Learned estimates of DFT results (not calculations).

1. bismuth strontium platinum oxide (Bi2SrPtO6) [P21/c, no. 14]: ML-r2SCAN elastic modulus c66 39 GPa
2. yttrium tungsten germanide (Y3W2Ge) [P4/mmm, no. 123]: ML-r2SCAN elastic modulus c66 53 GPa
3. intermetallic ScVCu2 [Pm, no. 6]: ML-r2SCAN elastic modulus c66 59 GPa
4. FeB-type NdPt: ML-r2SCAN elastic modulus c66 38 GPa
5. silver mercury tin sulfide (Ag2HgSnS4) [I-42m, no. 121]: ML-r2SCAN elastic modulus c66 20 GPa
6. Pd6Au5Te [Immm]: ML-r2SCAN elastic modulus c66 31 GPa
7. tantalum titanium silicide (TaTiSi4) [Amm2, no. 38]: ML-r2SCAN elastic modulus c66 169 GPa
8. LaMg2InAu [I4mm]: ML-r2SCAN elastic modulus c66 31 GPa
9. La2FeO4 [Cmce]: ML-r2SCAN elastic modulus c66 48 GPa
10. ZnTeSe3 [P-1, no. 2]: ML-r²SCAN+rVV10 elastic modulus c66 12 GPa
11. intermetallic Ti4Nb2In [C2/m, no. 12]: ML-r2SCAN elastic modulus c66 47 GPa
12. Ti2Zn13Fe6Au39 [Amm2]: ML-r2SCAN elastic modulus c66 37 GPa
13. titanium oxide (Ti17O32) [Imm2, no. 44]: ML-r2SCAN elastic modulus c66 74 GPa
14. Rh5Ga2P [Pbam]: ML-r2SCAN elastic modulus c66 83 GPa
15. Ag2TiRh3P4 [P-4m2]: ML-r2SCAN elastic modulus c66 46 GPa
16. BaMnCuWS5 [Imma]: ML-r2SCAN elastic modulus c66 20 GPa